## LaAl0.5Lu0.5O3/AgNbO3, pseudomorphic on YScO3(001)
an ML model of a dielectric-dependent hybrid + SOC results
remark: this method failed a lab check
CBO (AgNbO3 − LaAl0.5Lu0.5O3): -3.7 eV

## BiScO3/PbZrO3, pseudomorphic on Ca0.5Pb0.5HfO3(001)
an ML model of a dielectric-dependent hybrid + SOC results
remark: this method failed a lab check
CBO (PbZrO3 − BiScO3): 0.0 eV

## PbZrO3/KTaO3, pseudomorphic on BaSnO3(001)
an ML model of a dielectric-dependent hybrid + SOC results
remark: this method failed a lab check
CBO (KTaO3 − PbZrO3): -0.6 eV

## Ba0.5Sr0.5ZrO3/Ba0.5Ca0.5SnO3, pseudomorphic on SrTiO3(001)
an ML model of a dielectric-dependent hybrid + SOC results
remark: this method failed a lab check
CBO (Ba0.5Ca0.5SnO3 − Ba0.5Sr0.5ZrO3): -1.5 eV

## KTaO3/Ca0.5Pb0.5SnO3, pseudomorphic on Ca0.5Pb0.5Zr0.5Ge0.5O3(001)
an ML model of a dielectric-dependent hybrid + SOC results
remark: this method failed a lab check
CBO (Ca0.5Pb0.5SnO3 − KTaO3): 0.5 eV

## LaGaO3/K0.5Na0.5Ta0.25Nb0.75O3 on GdScO3(001)
an ML model of a dielectric-dependent hybrid + SOC results
remark: this method failed a lab check
CBO (K0.5Na0.5Ta0.25Nb0.75O3 − LaGaO3): -2.4 eV

## β-AlIn0.5Ga0.5O3/β-Al1.25In0.25Ga0.5O3, pseudomorphic on β-Ga2O3(001)
an ML model of a dielectric-dependent hybrid + SOC results
remark: this method failed a lab check
CBO (β-Al1.25In0.25Ga0.5O3 − β-AlIn0.5Ga0.5O3): 0.5 eV

## K0.5Na0.5TaO3/CaZrO3, pseudomorphic on SrTiO3(001)
an ML model of a dielectric-dependent hybrid + SOC results
remark: this method failed a lab check
CBO (CaZrO3 − K0.5Na0.5TaO3): 2.1 eV

## PbHf0.25Sn0.75O3/Ba0.5Sr0.5TiO3, pseudomorphic on LaInO3(001)
an ML model of a dielectric-dependent hybrid + SOC results
remark: this method failed a lab check
CBO (Ba0.5Sr0.5TiO3 − PbHf0.25Sn0.75O3): -0.6 eV

## SrSnO3/BaZr0.5Ti0.5O3, pseudomorphic on SrTiO3(001)
an ML model of a dielectric-dependent hybrid + SOC results
remark: this method failed a lab check
CBO (BaZr0.5Ti0.5O3 − SrSnO3): 0.1 eV

## LaSc0.75Y0.25O3/BaHf0.5Sn0.5O3, pseudomorphic on LaSc0.75In0.25O3(001)
an ML model of a dielectric-dependent hybrid + SOC results
remark: this method failed a lab check
CBO (BaHf0.5Sn0.5O3 − LaSc0.75Y0.25O3): -0.1 eV

## Y0.5Bi0.5InO3/AgNbO3, pseudomorphic on KNbO3(001)
an ML model of a dielectric-dependent hybrid + SOC results
remark: this method failed a lab check
CBO (AgNbO3 − Y0.5Bi0.5InO3): -2.0 eV

## Ba0.5Sr0.5TiO3/Ba0.5Pb0.5Hf0.75Sn0.25O3, pseudomorphic on Ba0.5Pb0.5SnO3(001)
an ML model of a dielectric-dependent hybrid + SOC results
remark: this method failed a lab check
CBO (Ba0.5Pb0.5Hf0.75Sn0.25O3 − Ba0.5Sr0.5TiO3): 1.4 eV

## NaTaO3/Sr0.5Pb0.5Zr0.5Ge0.5O3, pseudomorphic on Ba0.5Pb0.5Sn0.5Ti0.5O3(001)
an ML model of a dielectric-dependent hybrid + SOC results
remark: this method failed a lab check
CBO (Sr0.5Pb0.5Zr0.5Ge0.5O3 − NaTaO3): 1.2 eV

## CaTiO3/BaSnO3, pseudomorphic on Ba0.5Sr0.5HfO3(001)
an ML model of a dielectric-dependent hybrid + SOC results
remark: this method failed a lab check
CBO (BaSnO3 − CaTiO3): -1.0 eV

## LaScO3/NaNb0.75Sb0.25O3 on Ba0.5Sr0.5ZrO3(001)
an ML model of a dielectric-dependent hybrid + SOC results
remark: this method failed a lab check
CBO (NaNb0.75Sb0.25O3 − LaScO3): -2.8 eV

## AgNbO3/La0.5Bi0.5LuO3, pseudomorphic on La0.5Y0.5ScO3(001)
an ML model of a dielectric-dependent hybrid + SOC results
remark: this method failed a lab check
CBO (La0.5Bi0.5LuO3 − AgNbO3): 1.9 eV

## LaYO3/Sr0.5Pb0.5SnO3, pseudomorphic on KTaO3(001)
an ML model of a dielectric-dependent hybrid + SOC results
remark: this method failed a lab check
CBO (Sr0.5Pb0.5SnO3 − LaYO3): -3.1 eV

## β-Al1.25Ga0.75O3/β-Al0.75In0.5Ga0.75O3 on β-Al0.25In0.25Ga1.5O3(−201)
an ML model of a dielectric-dependent hybrid + SOC results
remark: this method failed a lab check
CBO (β-Al0.75In0.5Ga0.75O3 − β-Al1.25Ga0.75O3): -0.7 eV

## Ba0.5Pb0.5Hf0.25Sn0.75O3/K0.5Na0.5SbO3, pseudomorphic on SrHfO3(001)
an ML model of a dielectric-dependent hybrid + SOC results
remark: this method failed a lab check
CBO (K0.5Na0.5SbO3 − Ba0.5Pb0.5Hf0.25Sn0.75O3): -2.9 eV

## SrTiO3/CaTiO3, pseudomorphic on Sr0.5Pb0.5Ti0.75Ge0.25O3(001)
an ML model of a dielectric-dependent hybrid + SOC results
remark: this method failed a lab check
CBO (CaTiO3 − SrTiO3): 0.1 eV

## Ca0.5Pb0.5HfO3/SrSnO3 on Ca0.5Pb0.5HfO3(001)
an ML model of a dielectric-dependent hybrid + SOC results
remark: this method failed a lab check
CBO (SrSnO3 − Ca0.5Pb0.5HfO3): -1.8 eV

## β-Al0.75In0.5Ga0.75O3/β-Ga2O3 on β-AlIn0.5Ga0.5O3(−201)
an ML model of a dielectric-dependent hybrid + SOC results
remark: this method failed a lab check
CBO (β-Ga2O3 − β-Al0.75In0.5Ga0.75O3): -0.3 eV

## SrTiO3/Sr0.5Ca0.5SnO3 on Ba0.5Pb0.5Zr0.5Sn0.5O3(001)
an ML model of a dielectric-dependent hybrid + SOC results
remark: this method failed a lab check
CBO (Sr0.5Ca0.5SnO3 − SrTiO3): -0.1 eV

## SrTiO3/Sr0.5Pb0.5TiO3, pseudomorphic on Ba0.5Pb0.5Hf0.5Ti0.5O3(001)
an ML model of a dielectric-dependent hybrid + SOC results
remark: this method failed a lab check
CBO (Sr0.5Pb0.5TiO3 − SrTiO3): -0.1 eV

## LaAlO3/NaSbO3, pseudomorphic on LaAlO3(001)
an ML model of a dielectric-dependent hybrid + SOC results
remark: this method failed a lab check
CBO (NaSbO3 − LaAlO3): -2.5 eV

## PbSnO3/Ba0.5Pb0.5HfO3, pseudomorphic on KTaO3(001)
an ML model of a dielectric-dependent hybrid + SOC results
remark: this method failed a lab check
CBO (Ba0.5Pb0.5HfO3 − PbSnO3): 0.8 eV

## PbSnO3/K0.5Ag0.5Nb0.25Sb0.75O3, pseudomorphic on SrZrO3(001)
an ML model of a dielectric-dependent hybrid + SOC results
remark: this method failed a lab check
CBO (K0.5Ag0.5Nb0.25Sb0.75O3 − PbSnO3): -1.1 eV

## LaAl0.25Lu0.75O3/LaGa0.5Sc0.5O3, pseudomorphic on K0.5Na0.5TaO3(001)
an ML model of a dielectric-dependent hybrid + SOC results
remark: this method failed a lab check
CBO (LaGa0.5Sc0.5O3 − LaAl0.25Lu0.75O3): -0.3 eV

## SrZrO3/KTaO3, pseudomorphic on SrTiO3(001)
an ML model of a dielectric-dependent hybrid + SOC results
remark: this method failed a lab check
CBO (KTaO3 − SrZrO3): -1.9 eV

## PbSnO3/SrZrO3 on BaSn0.5Ti0.5O3(001)
an ML model of a dielectric-dependent hybrid + SOC results
remark: this method failed a lab check
CBO (SrZrO3 − PbSnO3): 1.9 eV

## β-Al0.5In0.25Ga1.25O3/β-AlIn0.25Ga0.75O3, pseudomorphic on β-Al0.25Ga1.75O3(001)
an ML model of a dielectric-dependent hybrid + SOC results
remark: this method failed a lab check
CBO (β-AlIn0.25Ga0.75O3 − β-Al0.5In0.25Ga1.25O3): 0.4 eV